Output of a DFT surrogate (not calculations):

ML-r²SCAN+rVV10 with HSE06 band edges gives CaMg2As2(10-11) (P-3m1) on a BAs(110) (F-43m) substrate a valence band lineup (CaMg2As2 measured from BAs) of 0.49 eV.
ML-r²SCAN+rVV10 with HSE06 band edges predicts that substitutional nitrogen on the antimony site in chalcopyrite MgGeSb2 (in the growth that favours it most) (remark: further charges may be stable) has an energy of defect formation with the Fermi level at the gap centre of 2.30 eV.
ML-r²SCAN+rVV10 predicts that bilayer HfTe2 (remark: this method failed a lab check) has a work of separation of 0.310 J/m2.
ML-DFT-r2SCAN predicts that amorphous Si84Ta16 oxynitride with 35% N (remark: a learned potential made the glass) has a predicted band gap Eg including band-tail states of 2.38 eV.
ML-DFT-r2SCAN gives O6 Pa1 Sc1 Sr2 (space group P2_1/c) a mh* of 2.35 m0.
ML-DFT-r2SCAN predicts that Dy8 P3 Pd4 Si9 (space group I4_1/acd) has a bulk modulus B of 108 GPa.
ML-DFT-PBEsol gives B1 Bi1 Ge1 Ti5 Zn1 (space group I-43m) a ρ(300 K) of 89 μΩ cm.
ML-DFT-HSE06 gives the (001) facet of O10 Sn2 Zr3 (space group Cmm2) (from the bulk band edges) an IP of 7.44 eV.
ML-DFT-HSE06 predicts that the (11-1) facet of Br3 I2 Li1 O4 W2 (space group C2/c) (from the bulk band edges) has an IP of 6.65 eV.
ML-DFT-r2SCAN predicts that a film of V3Rh on β-Ga2O3(100) has an interfacial energy γ of -0.09 J/m2.
ML-DFT-r2SCAN predicts that amorphous B-C-H-Si (29 at.% C, 28 at.% H and 9 at.% Si, balance B, 1.457 g/cc) (remark: a learned potential made the glass) has a static dielectric constant of 6.05.
ML-DFT-r2SCAN gives Hf1 Mo2 O8 (space group P2/c) (remark: without LO-TO splitting) an ω_max(Γ) of 994 cm⁻¹.
ML-r²SCAN+rVV10 gives AlN(11-20) (P6_3mc) on top of TaNi2(110) (I4/mmm), coincidence cell 4 (remark: this method failed a lab check) a work of separation of 2.97 J/m2.
ML-r²SCAN+rVV10 predicts that H17C18O (space group Cm) has an effective mass of electrons of 5.2 m0.
ML-r²SCAN+rVV10 with HSE06 band edges gives MoS2(0001) (R3m) on a RbYS2(0001) (R-3m) substrate a valence band lineup (MoS2 measured from RbYS2) of -0.68 eV.
ML-r²SCAN+rVV10 predicts that Zn2SnO4(010) (Imma) [spinel (110)] on top of Ga2O3(100) (C2/m) (remark: this method failed a lab check) has a work of separation of 1.40 J/m2.
ML-DFT-r2SCAN gives amorphous titanium aluminum oxynitride (Al/(Ti+Al) = 0.41, N/(N+O) = 0.09) (remark: a learned potential made the glass) a formation energy per atom of -2.78 eV per atom.
ML-r²SCAN+rVV10 with HSE06 band edges gives monolayer phosphorene on Co(0001) (remark: this method failed a lab check) a Schottky barrier Φn of 0.57 eV.
ML-DFT-r2SCAN gives the (011) facet of Si2 Zn1 (space group Cccm) a work function φ of 4.55 eV.
an ML model of a dielectric-dependent hybrid with spin–orbit coupling predicts that Sr0.5Pb0.5Sn0.75Ti0.25O3/LaScO3 on PbTiO3(001) (remark: this method failed a lab check) has a valence band lineup (Sr0.5Pb0.5Sn0.75Ti0.25O3 measured from LaScO3) of 0.62 eV.
ML-DFT-r2SCAN predicts that a neutral Sn vacancy in Ti3Sn (space group P4/mmm) (Sn-rich) has a defect formation enthalpy ΔHf of 3.39 eV.
ML-DFT-r2SCAN gives the Sn3Hf–a-HfSiO4 interface (remark: a learned potential made the glass; this method failed a lab check) an effective work function (EWF) of 4.39 eV.
ML-DFT-HSE06 gives Al1 C2 K1 N4 (space group P-4n2) a predicted energy band gap of 5.09 eV.
ML-r²SCAN+U predicts that Ba6Mg2MnThMo2O18 (space group Immm) has a formation energy from the elements of -2.95 eV per atom.
ML-r²SCAN+rVV10 gives the (107) facet of B4 Mn2 Sc1 (space group Immm) a work function φ of 4.26 eV.
ML-r²SCAN+rVV10 predicts that amorphous Y0.48Ga0.47Ba0.05O1.48 (remark: a learned potential made the glass) has a Young modulus of 102 GPa.
an ML model of the study of adsorption in HSE06+D4 (starting from r²SCAN's structures) gives the (130) facet of Co1 Sc2 Th1 (space group Cmcm) an E_ads(H) from HSE06+D4 of -1.20 eV.
ML-r²SCAN+rVV10 gives C7H6AgF3N4O3S (space group P21) a modulus of rigidity (G) of 6.9 GPa.
ML-DFT-r2SCAN gives Co1 Li2 S6 Ti2 (space group C2/m) an effective mass of electrons of 1.76 m0.
ML-r²SCAN+rVV10 with HSE06 band edges predicts that YOF(0001) (R-3m) on a Gd3GaO6(110) (Cmc2_1) substrate (remark: 4f levels left out) has a valence band lineup (YOF measured from Gd3GaO6) of -0.80 eV.
an ML model of the study of a defect (r²SCAN+rVV10, against HSE06's band edges) predicts that N on S's site in Cd3Te2S (space group P3m1) (remark: further charges may be stable) has a ΔHf of the defect at EF = E_VBM + Eg/2 in its most favorable growth limit of 2.85 eV.
ML-DFT-r2SCAN gives Ti in Cu at 750 K a free energy of solute segregation to grain boundaries of -0.43 eV.